At the ML-DFT-r2SCAN level, Sr2In3Ti (Fmmm) shows a lightness in the CIE L*a*b* color space of 77.6.
According to ML-DFT-r2SCAN, ZrPdAl (P-62m) has a lightness in the CIE L*a*b* color space of 80.6.
At the ML-DFT-r2SCAN level, Sm7Rh3 (P63mc) shows a lightness in the CIE L*a*b* color space of 78.4.
At the ML-DFT-r2SCAN level, Ti9V3Cr8CoRu3 (P1) shows a lightness in the CIE L*a*b* color space of 80.6.